Neural-network predictions for real and hypothetical materials (not simulated directly):

InxGa1−xSb (x = 0.25)/Al0.25Ga0.75As0.5Sb0.5 interface, pseudomorphic on GaP0.375Sb0.625(001)
functional: ML-HSE06+SOC
remark: this method failed a lab check
valence-band offset (first layer minus the second layer): 0.70 eV

CdTe/Zn0.1875Cd0.8125Se0.25Te0.75 interface, pseudomorphic on CdTe(110)
functional: ML-HSE06+SOC
remark: this method failed a lab check
valence-band offset (first layer minus the second layer): 0.03 eV

InxAl1−xSb (x = 0.5625)/InSb interface, pseudomorphic on InP0.3125Sb0.6875(001)
functional: ML-HSE06+SOC
remark: this method failed a lab check
valence-band offset (first layer minus the second layer): -0.30 eV

GaSb/MgS0.3125Se0.4375Te0.25 interface, pseudomorphic on InP(110)
functional: ML-HSE06+SOC
remark: this method failed a lab check
valence-band offset (first layer minus the second layer): 2.22 eV

MgS0.3125Se0.6875/Hg0.125Zn0.3125Mg0.5625Se on InP(110)
functional: ML-HSE06+SOC
remark: this method failed a lab check
valence-band offset (first layer minus the second layer): -0.65 eV

Al0.9375Ga0.0625P0.75Sb0.25/MgS0.25Se0.75 on Si0.21875Ge0.78125(110)
functional: ML-HSE06+SOC
remark: this method failed a lab check
valence-band offset (first layer minus the second layer): 1.80 eV

Al0.0625Ga0.9375As0.625P0.375/GaAs on GaAs(001)
functional: ML-HSE06+SOC
remark: this method failed a lab check
valence-band offset (first layer minus the second layer): -0.14 eV

Zn0.5Cd0.5Se/In0.75Ga0.25As0.5P0.5 on InP(001)
functional: ML-HSE06+SOC
remark: this method failed a lab check
valence-band offset (first layer minus the second layer): -0.63 eV

AlSb/InxAl1−xP (x = 0.8125) interface, pseudomorphic on InAs(001)
functional: ML-HSE06+SOC
remark: this method failed a lab check
valence-band offset (first layer minus the second layer): 0.53 eV

ZnxCd1−xSe (x = 0.375)/InP interface, pseudomorphic on InP(001)
functional: ML-HSE06+SOC
remark: this method failed a lab check
valence-band offset (first layer minus the second layer): -0.33 eV

In0.25Ga0.75As0.25Sb0.75/GaAs1−xSbx (x = 0.875) interface, pseudomorphic on GaSb(001)
functional: ML-HSE06+SOC
remark: this method failed a lab check
valence-band offset (first layer minus the second layer): -0.05 eV

Ge/AlxGa1−xAs (x = 0.25) interface, pseudomorphic on GaAs(001)
functional: ML-HSE06+SOC
remark: this method failed a lab check
valence-band offset (first layer minus the second layer): 0.73 eV